Estimates, from a fitted model

# ML-estimated band gap [electron volts]; ML-estimated bulk modulus B [GPa]; ML-estimated melting point T_m [kelvin]; ML-estimated electronic permittivity
Pr$_{5}$P$_{2}$Se$_{9}$Cl$_{3}$ 2.01, 47.6, 1300, 6.8
Y$_{4}$AlBiS$_{9}$ 1.97, 67, 1600, 6.9
monoclinic Ba$_{3}$Ta$_{2}$P$_{9}$ (P2$_{1}$/c) 1.11, 49.4, 1600, 10
monoclinic K$_{0.4}$Rb$_{0.6}$SbP$_{2}$S$_{6}$ (P2$_{1}$) 2.80, 18.7, 780, 5.3
InSb$_{2}$Se$_{4}$I 1.32, 27.2, 880, 12
K$_{3}$La$_{3}$As$_{4}$S$_{16}$ 2.55, 25.0, 1000, 5.1
Sr$_{4}$Al$_{4}$SnS$_{12}$ 3.21, 37.9, 1400, 4.4
Sr3Sb2S7 2.06, 35.8, 1200, 6.0